an ML model of a dielectric-dependent hybrid + SOC gives β-Al1.25In0.5Ga0.25O3/β-Al0.75In0.25GaO3 on β-Al0.25Ga1.75O3(−201) (remark: this method failed a lab check) a conduction-band offset (β-Al0.75In0.25GaO3 minus β-Al1.25In0.5Ga0.25O3) of -0.1 eV.
an ML model of a dielectric-dependent hybrid + SOC predicts that the junction between YSc0.25In0.75O3 and BaHf0.5Sn0.5O3, coherently strained to (001)-oriented KTaO3 (remark: this method failed a lab check) has a conduction-band offset (BaHf0.5Sn0.5O3 minus YSc0.25In0.75O3) of 0.9 eV.
an ML model of a dielectric-dependent hybrid + SOC predicts that the junction between AgSbO3 and BiAl0.75Sc0.25O3, coherently strained to (001)-oriented BiAl0.75Sc0.25O3 (remark: this method failed a lab check) has a conduction-band offset (BiAl0.75Sc0.25O3 minus AgSbO3) of 2.3 eV.
an ML model of a dielectric-dependent hybrid + SOC gives β-Al1.5In0.25Ga0.25O3/β-AlGaO3 on β-Al0.75Ga1.25O3(010) (remark: this method failed a lab check) a conduction-band offset (β-AlGaO3 minus β-Al1.5In0.25Ga0.25O3) of 0.2 eV.
an ML model of a dielectric-dependent hybrid + SOC predicts that PbHfO3/Ca0.5Pb0.5Sn0.5Ti0.5O3 on KNbO3(001) (remark: this method failed a lab check) has a conduction-band offset (Ca0.5Pb0.5Sn0.5Ti0.5O3 minus PbHfO3) of 0.7 eV.
an ML model of a dielectric-dependent hybrid + SOC gives the junction between β-Al0.5In0.25Ga1.25O3 and β-Al1.25In0.5Ga0.25O3, coherently strained to (010)-oriented β-Al1.5Ga0.5O3 (remark: this method failed a lab check) a conduction-band offset (β-Al1.25In0.5Ga0.25O3 minus β-Al0.5In0.25Ga1.25O3) of 0.1 eV.
an ML model of a dielectric-dependent hybrid + SOC gives β-Ga2O3/β-AlIn0.25Ga0.75O3 on β-Al0.5Ga1.5O3(−201) (remark: this method failed a lab check) a conduction-band offset (β-AlIn0.25Ga0.75O3 minus β-Ga2O3) of 0.6 eV.
an ML model of a dielectric-dependent hybrid + SOC predicts that the junction between BaTiO3 and SrZr0.75Ti0.25O3, coherently strained to (001)-oriented SrTiO3 (remark: this method failed a lab check) has a conduction-band offset (SrZr0.75Ti0.25O3 minus BaTiO3) of 0.9 eV.
an ML model of a dielectric-dependent hybrid + SOC predicts that β-Ga2O3/β-Al1.5In0.5O3 on β-AlGaO3(−201) (remark: this method failed a lab check) has a conduction-band offset (β-Al1.5In0.5O3 minus β-Ga2O3) of 0.9 eV.
an ML model of a dielectric-dependent hybrid + SOC gives the junction between LaAlO3 and KTaO3, coherently strained to (001)-oriented KNbO3 (remark: this method failed a lab check) a conduction-band offset (KTaO3 minus LaAlO3) of -1.6 eV.
an ML model of a dielectric-dependent hybrid + SOC predicts that the junction between AgNbO3 and KTaO3, coherently strained to (001)-oriented SrTiO3 (remark: this method failed a lab check) has a conduction-band offset (KTaO3 minus AgNbO3) of 0.6 eV.
an ML model of a dielectric-dependent hybrid + SOC predicts that KNb0.75Sb0.25O3/Ba0.5Sr0.5Hf0.75Sn0.25O3 on Ba0.5Pb0.5ZrO3(001) (remark: this method failed a lab check) has a conduction-band offset (Ba0.5Sr0.5Hf0.75Sn0.25O3 minus KNb0.75Sb0.25O3) of 3.0 eV.
an ML model of a dielectric-dependent hybrid + SOC predicts that LaScO3/YInO3 on LaScO3(001) (remark: this method failed a lab check) has a conduction-band offset (YInO3 minus LaScO3) of -1.3 eV.
an ML model of a dielectric-dependent hybrid + SOC gives AgNbO3/AgTaO3 on K0.5Ag0.5TaO3(001) (remark: this method failed a lab check) a conduction-band offset (AgTaO3 minus AgNbO3) of 0.8 eV.
an ML model of a dielectric-dependent hybrid + SOC predicts that the junction between CaSnO3 and BiScO3, coherently strained to (001)-oriented KTaO3 (remark: this method failed a lab check) has a conduction-band offset (BiScO3 minus CaSnO3) of 0.3 eV.
an ML model of a dielectric-dependent hybrid + SOC gives NaNbO3/Ba0.5Sr0.5ZrO3 on KSbO3(001) (remark: this method failed a lab check) a conduction-band offset (Ba0.5Sr0.5ZrO3 minus NaNbO3) of 1.9 eV.
an ML model of a dielectric-dependent hybrid + SOC gives the junction between SrTiO3 and K0.5Na0.5Ta0.25Nb0.75O3, coherently strained to (001)-oriented CaTiO3 (remark: this method failed a lab check) a conduction-band offset (K0.5Na0.5Ta0.25Nb0.75O3 minus SrTiO3) of -0.5 eV.
an ML model of a dielectric-dependent hybrid + SOC predicts that the junction between Y0.5Bi0.5ScO3 and KNbO3, coherently strained to (001)-oriented LaGaO3 (remark: this method failed a lab check) has a conduction-band offset (KNbO3 minus Y0.5Bi0.5ScO3) of -2.2 eV.
an ML model of a dielectric-dependent hybrid + SOC predicts that the junction between Ca0.5Pb0.5TiO3 and Sr0.5Pb0.5TiO3, coherently strained to (001)-oriented SrTiO3 (remark: this method failed a lab check) has a conduction-band offset (Sr0.5Pb0.5TiO3 minus Ca0.5Pb0.5TiO3) of 0.0 eV.
an ML model of a dielectric-dependent hybrid + SOC gives the junction between β-Ga2O3 and β-Al1.25In0.5Ga0.25O3, coherently strained to (010)-oriented β-Al1.25In0.5Ga0.25O3 (remark: this method failed a lab check) a conduction-band offset (β-Al1.25In0.5Ga0.25O3 minus β-Ga2O3) of 0.4 eV.
an ML model of a dielectric-dependent hybrid + SOC gives the junction between Ba0.5Sr0.5Hf0.5Ti0.5O3 and NaNbO3, coherently strained to (001)-oriented SrTiO3 (remark: this method failed a lab check) a conduction-band offset (NaNbO3 minus Ba0.5Sr0.5Hf0.5Ti0.5O3) of -1.0 eV.
an ML model of a dielectric-dependent hybrid + SOC predicts that SrTiO3/NaNbO3 on SrTiO3(001) (remark: this method failed a lab check) has a conduction-band offset (NaNbO3 minus SrTiO3) of -0.4 eV.
an ML model of a dielectric-dependent hybrid + SOC gives the junction between NaSbO3 and SrGeO3, coherently strained to (001)-oriented KTaO3 (remark: this method failed a lab check) a conduction-band offset (SrGeO3 minus NaSbO3) of -0.1 eV.
an ML model of a dielectric-dependent hybrid + SOC predicts that the junction between LaGa0.75Sc0.25O3 and PbZrO3, coherently strained to (001)-oriented PbTiO3 (remark: this method failed a lab check) has a conduction-band offset (PbZrO3 minus LaGa0.75Sc0.25O3) of -2.2 eV.
an ML model of a dielectric-dependent hybrid + SOC predicts that the junction between β-Al1.25In0.5Ga0.25O3 and β-Ga2O3, coherently strained to (001)-oriented β-Al0.75In0.25GaO3 (remark: this method failed a lab check) has a conduction-band offset (β-Ga2O3 minus β-Al1.25In0.5Ga0.25O3) of -0.4 eV.
an ML model of a dielectric-dependent hybrid + SOC predicts that the junction between KTaO3 and Ba0.5Sr0.5TiO3, coherently strained to (001)-oriented K0.5Na0.5TaO3 (remark: this method failed a lab check) has a conduction-band offset (Ba0.5Sr0.5TiO3 minus KTaO3) of -0.1 eV.
an ML model of a dielectric-dependent hybrid + SOC predicts that the junction between β-(Al0.125Ga0.875)2O3 and β-Al0.75In0.5Ga0.75O3, coherently strained to (−201)-oriented β-In0.25Ga1.75O3 (remark: this method failed a lab check) has a conduction-band offset (β-Al0.75In0.5Ga0.75O3 minus β-Al0.25Ga1.75O3) of 0.2 eV.
an ML model of a dielectric-dependent hybrid + SOC gives the junction between β-(Al0.75Ga0.25)2O3 and β-Al0.25In0.25Ga1.5O3, coherently strained to (010)-oriented β-Al1.5Ga0.5O3 (remark: this method failed a lab check) a conduction-band offset (β-Al0.25In0.25Ga1.5O3 minus β-Al1.5Ga0.5O3) of -1.7 eV.
an ML model of a dielectric-dependent hybrid + SOC gives the junction between CaZrO3 and KTa0.5Sb0.5O3, coherently strained to (001)-oriented K0.5Ag0.5TaO3 (remark: this method failed a lab check) a conduction-band offset (KTa0.5Sb0.5O3 minus CaZrO3) of -1.2 eV.
an ML model of a dielectric-dependent hybrid + SOC predicts that the junction between β-Ga2O3 and β-AlGaO3, coherently strained to (−201)-oriented β-Al2O3 (remark: this method failed a lab check) has a conduction-band offset (β-AlGaO3 minus β-Ga2O3) of 0.9 eV.
an ML model of a dielectric-dependent hybrid + SOC predicts that the junction between SrSnO3 and NaTaO3, coherently strained to (001)-oriented NdGaO3 (remark: this method failed a lab check) has a conduction-band offset (NaTaO3 minus SrSnO3) of -0.1 eV.
an ML model of a dielectric-dependent hybrid + SOC gives the junction between LaGa0.75Sc0.25O3 and PbSn0.5Ti0.5O3, coherently strained to (001)-oriented SrTiO3 (remark: this method failed a lab check) a conduction-band offset (PbSn0.5Ti0.5O3 minus LaGa0.75Sc0.25O3) of -2.4 eV.